rhombohedral Rb8AuI4Cl3 in R-3m, (10-11)-oriented surface, from the bulk band edges
functional: ML-HSE06
valence band maximum below the vacuum level: 5.43 eV

AlLu/amorphous ZrO2 gate stack, interfacial oxygen 7 nm⁻²
functional: ML-r2SCAN
remark: a learned potential made the glass; this method failed a lab check
effective work function: 3.51 eV

Al0.6875In0.3125P/Al0.1875In0.8125As interface on a (110) GaAs0.5625P0.4375 substrate
functional: ML-HSE06+SOC
remark: this method failed a lab check
barrier height for holes going from In0.3125Al0.6875P to In0.8125Al0.1875As: -1.13 eV

tetragonal CsSr3AuC8 in P4/mmm
functional: ML-r2SCAN
isotopically pure average lattice thermal conductivity at 300 K (r2SCAN, BTE): 2.86 W/(m·K)

orthorhombic YTc4Si2 in Cmmm
functional: ML-PBEsol
electron-phonon resistivity at 300 K: 30.4 μΩ cm

BiNb on amorphous HfO2
functional: ML-r2SCAN
remark: a learned potential made the glass
W_sep (unrelaxed): 0.23 J/m^2

amorphous hafnium aluminum zirconium oxide (Al/(Hf+Al+Zr) = 0.38, Zr/(Hf+Al+Zr) = 0.1)
functional: ML-r2SCAN+rVV10
remark: a learned potential made the glass
mass per unit volume: 7.16 g/cm3

a-Ge-Se-S (25 at.% Se and 12 at.% S, balance Ge)
functional: ML-r2SCAN+D3
remark: a learned potential made the glass
formation energy per atom (ΔEf): -0.05 eV atom⁻¹

rhombohedral HeB12 in R-3m, (10-17)-oriented surface, from the bulk band edges
functional: ML-HSE06
valence band maximum below the vacuum level: 5.69 eV

ZrTe3 on Si(111), with segregated Be
functional: ML-r2SCAN with HSE06 band edges
remark: this method failed a lab check
Schottky barrier to the conduction band: 0.50 eV

amorphous silicon tantalum lanthanum oxide (Ta/(Si+Ta+La) = 0.16, La/(Si+Ta+La) = 0.16)
functional: ML-HSE06
remark: a learned potential made the glass
predicted band gap (tail states included): 5.43 eV

orthorhombic Ba2LuGaSe5 in Cmc2_1
functional: ML-r2SCAN
predicted band gap: 1.50 eV

orthorhombic YMgPO2N2 in Pnma, at 300 K
functional: ML-r2SCAN
isotopically pure lattice thermal conductivity: 7.6 W/(m·K)

SrTiO3/SrSnO3 on CaHfO3(001)
functional: an ML model of a dielectric-dependent hybrid+SOC
remark: this method failed a lab check
barrier height for electrons going from SrTiO3 to SrSnO3: 0.04 eV

orthorhombic TlGaO2 in Pna2_1, (110)-oriented surface
functional: ML-r2SCAN
valence band maximum below the vacuum level: 5.36 eV

monolayer Sb2Te3 on Ni(110)
functional: ML-r2SCAN+rVV10
Wad (unrelaxed): 2.78 J/m^2

Ag2NbO4 in Fddd
functional: ML-r2SCAN
plasma frequency: 1.20 eV

amorphous Si74H14N4C8 at 2.010 g/cm³
functional: ML-r2SCAN+rVV10
remark: a learned potential made the glass
formation energy per atom (E_form): 0.20 eV atom⁻¹

hexagonal Mg2Ti3O8 in P6_3mc, F_O defect
functional: ML-HSE06
remark: further charges may be stable
ε(0/+1) − Ev: 3.72 eV

monoclinic SrYO3 in P2_1/c, (100)-oriented surface
functional: ML-r2SCAN
valence band maximum below the vacuum level: 4.39 eV

YCdInSe3 in Cmcm
functional: ML-HSE06
clamped-ion dielectric permittivity ε(∞): 7.74

monoclinic Ir2Zn9 in P2_1/c
functional: ML-r2SCAN
remark: without LO-TO splitting
maximum zone-center phonon frequency (no LO-TO splitting): 252 cm⁻¹

orthorhombic YTl3BIr5 in Imm2, (010)-oriented surface
functional: ML-r2SCAN
work function: 4.00 eV

BaMoO4 in I41/a, Nb on Mo's site
functional: ML-r2SCAN with HSE06 band edges
remark: further charges may be stable
ε(-1/0) − Ev: 1.73 eV

tetragonal GeSi2N4 in I-42d
functional: ML-r2SCAN
effective mass of electrons: 0.47 m_0

trigonal BaCa2Al3Si6 in P-3m1
functional: ML-r2SCAN
electron-phonon resistivity at 300 K: 38.9 μΩ cm

tetragonal TiCu3 in P4/nmm, (001)-oriented surface
functional: ML-r2SCAN
r2SCAN Ead(OH): -0.77 eV

tetragonal RhAsO4 in I4_1/amd
functional: ML-r2SCAN
ε(0): 9.8

Cu2MgSiSe4(110)/Ta2O5(111) heterointerface
functional: ML-r2SCAN+rVV10 with HSE06 band edges
barrier height for holes going from Cu2MgSiSe4 to Ta2O5: 3.12 eV

amorphous Zr0.4Hf0.6O2/GaN heterojunction
functional: ML-r2SCAN with hybrid band edges
remark: a learned potential made the glass; this method failed a lab check
electron barrier height: 1.61 eV

triclinic Li2NiF4 in P-1
functional: ML-r2SCAN+U and HSE06
ε(0): 5.85

rhombohedral HfMo3N4 in R-3m, (01-18)-oriented surface
functional: an ML model of the study of adsorption in HSE06+D4 (starting from r2SCAN's structures)
ΔE_ads(OH) at the HSE06-D4 level: -1.34 eV